Predictions of a model fitted to DFT.

ML-r²SCAN predicts that the (100) surface of ScRh2Ga (Fm-3m) has a workfunction of 3.63 eV.
ML-r²SCAN with HSE06's shift predicts that Ge44As12Se22Te22 glass (remark: a learned potential made the glass; this method failed a lab check) has an estimated Tauc gap of 0.56 eV.
ML-r²SCAN gives amorphous Ti33Si28Sr26P13 oxide (remark: a learned potential made the glass) a low-frequency dielectric constant of 11.1.
ML-HSE gives Ge13Sb29S58 glass (remark: a learned potential made the glass) an estimated band gap (tail states excluded) of 2.40 eV.
ML-HSE gives Rb2TcI6 (Fm-3m) an estimated electronic band gap of 1.66 eV.
ML-HSE06 + spin-orbit coupling predicts that Zn0.8125Cd0.1875S/GaAs0.3125P0.6875 on GaP0.875Sb0.125(001) (remark: this method failed a lab check) has a conduction band offset of GaAs0.3125P0.6875 with respect to Zn0.8125Cd0.1875S of 0.29 eV.
ML-r²SCAN+rVV10 predicts that amorphous Mg24Sb8S56Se12 (remark: a learned potential made the glass) has a Young's modulus (Y) of 30.8 GPa.
ML-r²SCAN with HSE06 band edges gives interstitial Sn in In2SnS4 (Pnma) (remark: further charges may be stable) a (+1/0) donor level above the valence band of 1.15 eV.